Machine-learning estimates for real and hypothetical materials:

crystal & space group & functional & cohesive energy per atom with spin-orbit coupling (SOC) [eV per atom] \\
\hline
Ho4Nb4BSe6S2 & C2/m & ML-r²SCAN & 5.6 \\
Ba2Zr3O8 & No. 12 & ML-r²SCAN & 6.9 \\
CsTl2Cu2F7 & No. 139 & ML-r²SCAN & 3.5 \\
Sr2Zn3 & No. 63 & ML-r²SCAN & 1.8 \\
Cs2CeI2Br4 & No. 139 & ML-r2SCAN+rVV10 & 3.3 \\
La3AuGe & No. 2 & ML-r²SCAN & 4.5 \\
Ca10PuC8S4 & No. 156 & ML-r2SCAN+rVV10 & 5.3 \\
AgPd7Ge2Sb2 & No. 12 & ML-r²SCAN & 4.0 \\
Zr6V2Cu5Pd6 & P3m1 & ML-r²SCAN & 5.0 \\
MgSe & R-3m & ML-r2SCAN+rVV10 & 3.6 \\
Sc2RhSi2 & No. 127 & ML-r²SCAN & 5.5 \\
ScSnS2 & No. 166 & ML-r²SCAN & 4.6 \\